Approximate values from a learned model for possibly hypothetical materials (not first-principles results)

ML-RPBE run on Bi₂MgMnO₆ (100) [P2₁/c, #14] finished: oxygen adsorption energy calculated with the RPBE functional = 2.20 eV
ML-RPBE run on La4GeP3 [P21/m], (101) surface finished: DFT-RPBE OH adsorption energy = -1.40 eV
ML-RPBE run on MnMo₃Ni₈ (10-11) [R3m, #160] finished: hydrogen adsorption energy calculated with the RPBE functional = -0.59 eV
an ML model of the study of adsorption in HSE06+D4 (starting from r²SCAN's structures) run on BaRh2GaSn [I4mm], (116) surface finished: O adsorption energy (HSE06+D4) = -0.31 eV